# Surrogate-model predictions for materials that may not exist

## Sc11Ag4Al9 in Cmmm
ML-r2SCAN meta-GGA results
net moment: 0.001 μB per atom

## ZrSi3S8 in P21, No. 4
ML-r2SCAN+rVV10 results
net moment: 0.000 μB per atom